1. AlP–AlAs1−xSbx (x = 0.5) heterointerface on GaSb(001): ML-HSE06 with spin–orbit coupling (remark: this method failed a lab check) conduction-band edge of AlAs0.5Sb0.5 above that of AlP 0.62 eV